Machine-learning estimates, not calculations

ML-predicted r2SCAN gives W_i in the +3 charge state in HfO2 (monoclinic) a migration enthalpy of 2.81 eV.

ML-HSE06 predicts that one H atom in an interstitial position next to Sb occupying one C site in 4H-SiC [P63mc] has a pair binding energy at total charge 0 of 0.88 eV.

ML-predicted HSE06 gives the Na_Al-Sn_Al complex in sapphire (Al2O3) (remark: shallow levels aren't counted) a -1/-3 ionization level above the VBM of 6.63 eV.